Calculated results with some random noise added

Hf0.5Zr0.5O2 in hafnia's polar orthorhombic form, with Hf and Zr in alternate (001) planes, C occupying one O site and the Sc-on-Hf substitution on neighbouring sites / approximate HSE06 / association energy for C_O(-2) + Sc_Hf(-1) → C_O–Sc_Hf(-3) -0.86 eV
silicon, Ge substituting for Si in the first coordination shell of Ni at an interstitial site / approximate HSE06 (remark: Ge_Si–Ni_i(+1) is lower with its parts further apart) / equilibrium binding energy at the valence band's top -0.12 eV
monoclinic HfO2, Al occupying one Hf site as a nearest neighbour of a single Lu atom replacing Hf / approximate HSE06 (remark: the host may rearrange around Al_Hf–Lu_Hf(0)) / fixed-charge binding energy for Al_Hf(0) + Lu_Hf(0) → Al_Hf–Lu_Hf(0) 1.23 eV
4H-SiC, complex of the H interstitial and Al at a site normally held by Si at nearest-neighbour separation / approximate HSE06 / neutral binding energy 2.99 eV
β-Ga2O3, Fe on Ga's site next to Zr on Ga's site / approximate HSE06 / binding energy for E_F pinned at mid-gap 0.15 eV
cubic InP (F-43m), Mg on In's site next to Zn on In's site / approximate HSE06 / binding energy with pair and constituents neutral -0.01 eV
In0.5Ga0.5As, with In and Ga in alternate (001) planes (the real alloy is mostly random), Si_In-V_In pair / approximate HSE06 (remark: v_In can rearrange into a lower defect) / binding energy at E_F = the valence band's top 0.36 eV
wurtzite GaN, Al at a site normally held by Ga adjacent to a single In atom replacing Ga / approximate HSE06 / charge-neutral pair binding energy 0.28 eV
hexagonal La2O3 (P-3m1), substitutional Sr on the La sublattice beside a N_O substitution / approximate HSE06 (remark: the host may rearrange around N_O–Sr_La(+1); the host may rearrange around N_O(+2)) / binding energy of the +1 complex 0.41 eV
2H-WS2, Mo_W-H_i complex / approximate HSE06 / binding energy of the complex formed via Mo_W(0) + H_i(+1) → Mo_W–H_i(+1) 0.06 eV
zinc-blende CdTe (F-43m), complex of chlorine replacing a tellurium atom and phosphorus on the tellurium site / approximate HSE06 (remark: the host may rearrange around Cl_Te–P_Te(+2); the host may rearrange around P_Te(+1)) / binding energy (Fermi level at the valence band's top) 0.6 eV
w-AlN, Ti on Al's site next to interstitial H / approximate HSE06 / neutral-state association energy 2.84 eV
cubic Sc2O3, Al_Sc-V_Sc pair / approximate HSE06 (remark: the host may rearrange around Al_Sc–v_Sc(+2); the host may rearrange around v_Sc(+2); a lower state of v_Sc(+2) may be missing) / binding energy (positive if they attract) (Fermi level at the host's own trapped hole's level) 0.35 eV
wurtzite ZnO (P63mc), complex of a lithium atom occupying a zinc site and sulfur in place of one oxygen atom / approximate HSE06 (remark: Li_Zn probably holds its hole too weakly here) / binding energy associated with Li_Zn(-1) + S_O(0) → Li_Zn–S_O(-1) -0.13 eV
bixbyite In2O3 (Ia-3), nearest-neighbour configuration of substitutional Mo on the In site and a single N atom replacing O / approximate HSE06 (remark: the host may rearrange around Mo_In–N_O(+4)) / energy released by the reaction Mo_In(+3) + N_O(+1) → Mo_In–N_O(+4) -0.5 eV
zinc-blende ZnS (F-43m), H_i defect paired with a single Al atom replacing Zn at nearest-neighbour distance / approximate HSE06 / binding energy (positive if they attract) (Al_Zn(+1) + H_i(+1) → Al_Zn–H_i(+2)) -0.55 eV